Machine-learning estimates, not calculations

Compound, Symmetry, Case, Theory, Migration barrier [eV]
zinc-blende indium(III) phosphide, No. 216, "vanadium interstitial migration, +1 charge state", surrogate HSE06, 1.01